A fitted model's guesses for materials that may not exist.

## YLa2MgIr (space group P21/m)
ML-DFT (r2SCAN) results
reflectance at a wavelength of 450 nm: 46 %